Estimated by a model fitted to DFT

* Ru4Si3(001) on FeAs2(010): estimated r2SCAN+rVV10 (remark: this method failed a lab check: work of separation) work per unit area to separate the interface into two free surfaces 2.66 J/m^2
* NbP(101) on MoSi2(101): estimated r2SCAN+rVV10 work per unit area to separate the interface into two free surfaces 3.1 J/m^2
* Pt3Sn(111)–N-terminated TaN(11−21) (ε-TaN structure) interface: estimated r2SCAN+rVV10 (remark: this method has passed no lab check, and failed one on pairs that react) reversible work per unit area to separate the interface into two free surfaces 2.45 J/m^2
* Ag(111) on YCrO3(001): estimated r2SCAN+rVV10 (remark: this method failed a lab check: work of separation) work per unit area to separate the interface into two free surfaces 1.04 J/m^2
* Ni3P(110) on ScPd3(100): estimated r2SCAN+rVV10 work per unit area to separate the interface into two free surfaces 3.25 J/m^2
* Pm-3m YPt3(110) on P63/mmc WSe2(0001): estimated r2SCAN+rVV10 (remark: this method failed a lab check: work of separation) work per unit area to separate the interface into two free surfaces 1.46 J/m^2
* NbTe4(111) on Na2Se(111): estimated r2SCAN+rVV10 (remark: this method failed a lab check: work of separation) work per unit area to separate the interface into two free surfaces 0.28 J/m^2
* Pd2B(010) on hexagonal Si3N4(10-10): estimated r2SCAN+rVV10 (remark: this method failed a lab check: work of separation) work per unit area to separate the interface into two free surfaces 2.08 J/m^2